Values estimated by a neural network for real and hypothetical materials (not first-principles results).

| formula | symmetry | method | refractive index at 589 nm |
|---|---|---|---|
| C8H6FBaO3 | P21/c | ML-r2SCAN+rVV10 shifted to the HSE06 gap | 1.76 |
| TiMnPr2O6 | P21 | ML-r2SCAN+U shifted to the HSE06 gap | 2.25 |
| ZnBa2P2 | Ibam | ML-r2SCAN+rVV10 shifted to the HSE06 gap | 3.51 |
| Pt4Ni7Al14Hf3S42 | Pmn21 | ML-r2SCAN+rVV10 shifted to the HSE06 gap | 2.98 |
| Rb3CuTe3H6Pb3 | C2/m | ML-r2SCAN shifted to the HSE06 gap | 3.20 |
| C13H19NO3 | P21 | ML-r2SCAN+rVV10 shifted to the HSE06 gap | 1.68 |
| GaCuTeS | P42/mbc | ML-r2SCAN shifted to the HSE06 gap | 3.36 |
| C15H12Br2N2 | P-1 | ML-r2SCAN+rVV10 shifted to the HSE06 gap | 1.90 |